Machine-learning estimates, not calculations

V_Si-mediated Mo_Si diffusion in SiC (P6₃mc, no. 186) (4H, charge state 0) was studied in estimated r²SCAN, where its migration barrier equals 5.14 eV. The (K_In–Fᵢ) defect complex in bixbyite In₂O₃ (Ia-3, no. 206) was studied in ML-predicted HSE06 (remark: shallow levels aren't counted), where its donor level (0/+1) below E_c equals 2.14 eV. Within ML-predicted r²SCAN, V_Zn-mediated Hf_Zn diffusion in ZnTe (F-43m, no. 216) (zinc-blende, charge state 0) is found to have a migration barrier of 1.46 eV. The (As_O–Ti_Zn) defect complex in wurtzite ZnO was studied in ML-predicted HSE06, where its binding energy of the complex for As_O⁰ + Ti_Zn⁺² → (As_O-Ti_Zn)⁺² (positive if bound) equals 0.45 eV. Within surrogate HSE06, the (Al_Si–F_Ge) defect complex in zinc-blende Si₀.₅Ge₀.₅ (F-43m, no. 216) (an ordered alloy) is found to have a binding energy of the complex for Al_Si⁻¹ + F_Ge⁺² → (Al_Si-F_Ge)⁺¹ (positive if bound) of 1.71 eV. Within estimated HSE06, the (V_Si–Fᵢ) defect complex in low quartz (SiO₂) (remark: shallow levels aren't counted) is found to have a donor level (0/+1) above E_v of 1.54 eV. Within ML-predicted HSE06, Ti migration by the interstitial mechanism in ZnSe (F-43m) (zinc-blende, charge +1) is found to have a migration barrier of 1.38 eV. Within estimated HSE06, the (Fe_Sc–N_O) defect complex in cubic Sc₂O₃ is found to have a binding energy of the complex for E_F at midgap (positive if bound) of 0.49 eV. A defect pair of a La-for-Al substitution and vanadium in an interstitial position in zinc-blende AlAs (F-43m, no. 216) was studied in ML-HSE06 (remark: shallow levels aren't counted), where its double donor level (+1/+2) above E_v equals 0.69 eV. Interstitial Cu diffusion in MgO (Fm-3m, no. 225) (rock-salt, charge state -1) was studied in ML-HSE06, where its migration barrier equals 0.81 eV. Within estimated HSE06, F on O's site next to Se on O's site in HfZrO4 (Pc) (an ordered alloy) is found to have a binding energy of the complex for neutral defects (positive if bound) of 0.31 eV. The (Hf_Zr–W_Zr) defect complex in m-ZrO₂ was studied in ML-predicted HSE06, where its binding energy of the complex for E_F at the CBM (positive if bound) equals -0.02 eV. Within ML-r²SCAN, V_Y-mediated Cd_Y diffusion in Y₂O₃ (Ia-3, no. 206) (bixbyite, charge state -3) is found to have a migration barrier of 2.45 eV. The (Ba_Hf–C_Hf) defect complex in monoclinic HfO₂ (P2₁/c, no. 14) was studied in surrogate HSE06, where its binding energy of the complex for Ba_Hf⁰ + C_Hf⁰ → (Ba_Hf-C_Hf)⁰ (positive if bound) equals 2.4 eV. Within estimated HSE06, Li on Ti's site next to Te on O's site in rutile TiO2 (P42/mnm) is found to have a binding energy of the complex for neutral defects (positive if bound) of 3.19 eV. The (Mg_Al–Mg_Al) defect complex in alpha-Al₂O₃ (R-3c, no. 167) was studied in surrogate HSE06, where its binding energy of the complex for Mg_Al⁰ + Mg_Al⁰ → (Mg_Al-Mg_Al)⁰ (positive if bound) equals 0.46 eV. Within surrogate r²SCAN, Pt migration by the interstitial mechanism in La2O3 (P-3m1) (hexagonal, charge +1) is found to have a migration barrier of 0.84 eV. A defect pair of a S substitutional and vanadium in an interstitial position in diamond cubic Si was studied in ML-predicted HSE06 (remark: shallow levels aren't counted), where its donor level (0/+1) below E_c equals 0.22 eV. The (Ti_Ga–Cuᵢ) defect complex in monoclinic Ga₂O₃ was studied in ML-estimated HSE06 (remark: shallow levels aren't counted), where its transition level (−1/+1) above E_v equals 4.11 eV. Al on Ge's site next to interstitial Ni in alpha-quartz GeO2 (P3121) was studied in ML-HSE06 (remark: shallow levels aren't counted), where its acceptor level (−1/0) above E_v equals 3.81 eV. Within ML-predicted r²SCAN, interstitial Pd diffusion in BN (F-43m, no. 216) (zinc-blende, charge state 0) is found to have a migration barrier of 1.04 eV. The (S_O–Zr_Ga) defect complex in ZnGaInO₄ (P2/m, no. 10) (an ordered alloy) was studied in ML-estimated HSE06, where its binding energy of the complex for S_O⁺² + Zr_Ga⁺¹ → (S_O-Zr_Ga)⁺³ (positive if bound) equals -0.69 eV. Mn on Ce's site next to a vacancy of Ce in ceria (CeO2) (Fm-3m) was studied in ML-HSE06 (remark: shallow levels aren't counted), where its transition level (−5/−4) above E_v equals 2.37 eV. Interstitial C next to interstitial H in CaF2 (Fm-3m) was studied in estimated HSE06, where its binding energy of the complex for Cᵢ⁰ + Hᵢ⁻¹ → (Cᵢ-Hᵢ)⁻¹ (positive if bound) equals 1.31 eV.